K3Rb3Sc6Ti2S16 [P2/c]
functional: ML-r2SCAN+rVV10
electron density of states mass: 3.3 m_e

LiHgSBr [Pmma]
functional: ML-r2SCAN+rVV10
electron density of states mass: 0.46 m_e

BaMgCr2O8 [R-3]
functional: ML-r2SCAN+U
electron density of states mass: 13.9 m_e

Ca2LuNbO6 [P21/c]
functional: ML-r2SCAN meta-GGA
electron density of states mass: 1.43 m_e

C4H4ClN2NaO3 [C2/c]
functional: ML-r2SCAN+rVV10
electron density of states mass: 8.3 m_e

K10Rb4ReSb3O15 [Cc]
functional: ML-r2SCAN meta-GGA
electron density of states mass: 8.9 m_e

indium trichloride [P63/m]
functional: ML-r2SCAN+rVV10
electron density of states mass: 0.54 m_e

ordered BaHf0.125Zr0.875O3 [I4/mmm]
functional: ML-r2SCAN meta-GGA
electron density of states mass: 1.48 m_e